Crystal; Symmetry; Functional; Remark; Maximum zone-center phonon frequency (no LO-TO splitting) [1/cm]
Li4BaAl2P4; Immm; ML-r2SCAN; without LO-TO splitting; 470
Ni7As; Fm-3m; ML-r2SCAN+rVV10; without LO-TO splitting; 302